Machine-learning estimates, not calculations

P6<sub>3</sub>/mmc LaSeF(10-12)/Fm-3m LiI(111) interface / estimated r²SCAN+rVV10 / work of interfacial separation: 0.84 J/m2